Surrogate-model predictions

[estimated r²SCAN+rVV10] P-62m Pd2Si(10-10) on P4/mmm CoPt(101): work of separation (WoS) = 3.5 J m-2
[estimated r²SCAN+rVV10] cubic V3Sn(100)/orthorhombic Zr2Se(110) interface: work of separation (WoS) = 3 J m-2
[estimated r²SCAN+rVV10] cubic PdCu3(100)/trigonal Te(10-10) interface (remark: this method failed a lab check: work of separation): work of separation (WoS) = 1.9 J m-2
[estimated r²SCAN+rVV10] orthorhombic LaGaO3(001)/cubic Na2S(110) interface: work of separation (WoS) = 1 J m-2